Estimates from a network trained on simulations (not simulated directly):

With ML-r2SCAN shifted to the HSE06 gap, we obtain for Li2BeGe2NO6 in P21 a long-wavelength birefringence of 0.061.
Calculations on monoclinic C9Na14Cl2OTi in P21 with ML-r2SCAN+rVV10 shifted to the HSE06 gap yield a long-wavelength birefringence of 0.213.
Calculations on monoclinic YbScCl6 (ytterbium scandium chloride) in C2 with ML-r2SCAN+rVV10 shifted to the HSE06 gap yield a long-wavelength birefringence of 0.042.
Calculations on monoclinic Fr2PaI4Br2 in C2/m with ML-r2SCAN+rVV10 shifted to the HSE06 gap yield a long-wavelength birefringence of 0.042.
With ML-r2SCAN+U shifted to the HSE06 gap, we obtain for triclinic Zn2Bi3O8 (zinc bismuth oxide) in P-1 a long-wavelength birefringence of 0.35.
Calculations on monoclinic B5H11 in P21/c with ML-r2SCAN+rVV10 shifted to the HSE06 gap yield a long-wavelength birefringence of 0.086.
Calculations on rhombohedral KLaSbH in R-3m with ML-r2SCAN shifted to the HSE06 gap yield a long-wavelength birefringence of 0.214.
With ML-r2SCAN+U shifted to the HSE06 gap, we obtain for tetragonal FeSc2O4 (iron scandium oxide) in I41/amd a long-wavelength birefringence of 0.0169.
Calculations on triclinic C16H14N2O3Se in P-1 with ML-r2SCAN+rVV10 shifted to the HSE06 gap yield a long-wavelength birefringence of 0.43.
With ML-r2SCAN+rVV10 shifted to the HSE06 gap, we obtain for monoclinic CsKTl2Br4 (cesium potassium thallium bromide) in P2/m a long-wavelength birefringence of 0.0086.
With ML-r2SCAN shifted to the HSE06 gap, we obtain for Sr2TbZn2InO7 in Ima2 a long-wavelength birefringence of 0.028.
With ML-r2SCAN+rVV10 shifted to the HSE06 gap, we obtain for tetragonal Al3InSb12Te24 in I-42m a long-wavelength birefringence of 0.42.
With ML-r2SCAN+U shifted to the HSE06 gap, we obtain for Er2NiO4 in P42/ncm a long-wavelength birefringence of 0.046.
Calculations on Pr2O2S in P-3m1 with ML-r2SCAN shifted to the HSE06 gap yield a long-wavelength birefringence of 0.0091.
With ML-r2SCAN+rVV10 shifted to the HSE06 gap, we obtain for monoclinic K2MnS2 (potassium manganese sulfide) in P21/c a long-wavelength birefringence of 0.070.
Calculations on triclinic C15H12N2O in P-1 with ML-r2SCAN+rVV10 shifted to the HSE06 gap yield a long-wavelength birefringence of 0.47.
With ML-r2SCAN+rVV10 shifted to the HSE06 gap, we obtain for triclinic CoAu2(CN)8·8H2O in P-1 a long-wavelength birefringence of 0.210.
Calculations on monoclinic KNaCu2Cl8 (potassium sodium copper chloride) in C2/c with ML-r2SCAN+rVV10 shifted to the HSE06 gap yield a long-wavelength birefringence of 0.37.
With ML-r2SCAN+rVV10 shifted to the HSE06 gap, we obtain for monoclinic RbKPbCl4 (rubidium potassium lead chloride) in P21/m a long-wavelength birefringence of 0.036.
Calculations on monoclinic Mg2CoCl6 (magnesium cobalt chloride) in P21/c with ML-r2SCAN+rVV10 shifted to the HSE06 gap yield a long-wavelength birefringence of 0.0223.
Calculations on monoclinic Mn5YO12 (manganese yttrium oxide) in C2/m with ML-r2SCAN+U+rVV10 shifted to the HSE06 gap yield a long-wavelength birefringence of 0.47.
With ML-r2SCAN+U shifted to the HSE06 gap, we obtain for orthorhombic ZnFeCrTe4 (zinc iron chromium telluride) in Imma a long-wavelength birefringence of 0.206.
Calculations on trigonal BaSc2(As2O7)2 in P-3 with ML-r2SCAN shifted to the HSE06 gap yield a long-wavelength birefringence of 0.0187.
Calculations on Sr2CaWN4 in Fddd with ML-r2SCAN shifted to the HSE06 gap yield a long-wavelength birefringence of 0.051.